Values estimated by a neural network for possibly hypothetical materials (not calculations).

We ran ML-r2SCAN+rVV10 with HSE06 band edges on a P6$_{3}$/mmc Tb(0001) contact to P4$_{2}$/nmc HfO$_{2}$(001) (remark: this method failed a lab check; 4f levels left out) and found that its E$_{c}$ − E$_{F}$ at the interface is 1.21 eV. When Cmcm Nb2B3(010) on I4/mmm Bi2O2Te(101) is calculated with ML-r2SCAN+rVV10 with HSE06 band edges (remark: this method failed a lab check), the E$_{c}$ − E$_{F}$ at the interface is -0.62 eV.